About these data: all values are estimated by a machine-learned model of the named method and are neither calculated nor measured. Some random noise has been added.

For W at an interstitial site located at the Ge(001)/VB (relaxed from COD 2107291) boundary (remark: an idealized interface), ML-predicted r2SCAN gives the best-site segregation energy as about -4.7 eV.
Property: dopant segregation energy (positive if the dopant prefers the semiconductor interior to every interface site); system: an interstitial Mo atom at the FeCo2Si (Heusler type)/Si(110) interface (remark: an idealized interface); ML-predicted r2SCAN value: about -2.4 eV.
Result for substitutional Be on the Si site at the buried interface of Nb3Sn-covered Si(110) (remark: an idealized interface), ML-predicted r2SCAN level, dopant segregation energy (best interface site relative to the semiconductor interior, negative if the interface is preferred): -1.83 eV.
Evaluating the segregation energy (best interface site versus semiconductor bulk, negative values favour pile-up) for the N_Si substitutional defect sitting between the Zr3Cu4Si2 film and the Si(110) surface (remark: an idealized interface) with ML-predicted r2SCAN gives -2.3 eV.
With the ML-predicted r2SCAN functional, the interface segregation energy (referenced to the dopant inside the semiconductor, negative if the best interface site attracts it) for an interstitial C atom at the junction of Rh2Sb (relaxed from COD 7222905) and Si(001) (remark: an idealized interface) works out to -2.12 eV.
The ML-predicted r2SCAN number for the segregation energy per dopant atom of Bi occupying one Si site in the interfacial region of RhIn/Si(001) (remark: an idealized interface) is -1.4 eV.
If ML-predicted r2SCAN is used for In on the Ge sublattice at the interface of CuSe2 (relaxed from COD 4105298) on Ge(111) (remark: an idealized interface), the resulting segregation energy (final minus initial energy as the dopant leaves the semiconductor interior for the best interface site) is -0.78 eV.
Based on ML-predicted r2SCAN, the interface segregation energy for the Sc5Si3/Si(111) heterointerface hosting the Al interstitial (remark: an idealized interface) is estimated at -2.08 eV.
ML-predicted r2SCAN | the Pd interstitial at the interface that Si(001) forms with Cr3Ga (relaxed from COD 1524415) (remark: an idealized interface) | energy of segregation (dopant at the optimal interface site minus dopant in the semiconductor) | about -2.4 eV
The value we adopt for the ML-predicted r2SCAN segregation energy per dopant atom of the Pd_i defect at an interface site in the amorphous La2O3/Ge(001) stack (remark: an idealized interface; a learned potential made the glass) is about -0.6 eV.
In the ML-predicted r2SCAN description of a single Fe interstitial in the interfacial region of CaGe2/Si(111) (remark: an idealized interface), the bulk-to-interface segregation energy is -0.9 eV.
ML-predicted r2SCAN | the Ti2Pd/Si(110) interface with the P-on-Si substitution (remark: an idealized interface) | interface segregation energy | -1.6 eV
Result for interstitial Li at the boundary between Si(001) and a film of Rh2Ge (remark: an idealized interface), ML-predicted r2SCAN level, interfacial segregation energy (energy at the preferred interface site, taking the semiconductor interior as zero): -0.92 eV.
System: a single Hf interstitial at an interface site in the Ca/SiGe(001) stack (remark: an idealized interface); functional: ML-predicted r2SCAN; dopant segregation energy (best interface site relative to the semiconductor interior, negative if the interface is preferred): -1.4 eV.
For Ru at an interstitial site at the interface between amorphous Dy0.9Si0.1O1.55 and SiGe(001) (remark: an idealized interface; a learned potential made the glass), ML-predicted r2SCAN gives the interfacial segregation energy (energy at the preferred interface site, taking the semiconductor interior as zero) as -0.6 eV.
